Calculated results with some random noise added

α-quartz SiO2, vacancy of Si next to interstitial H by approximate HSE06 -> binding energy (positive if they attract) (between neutral defects) 4.81 eV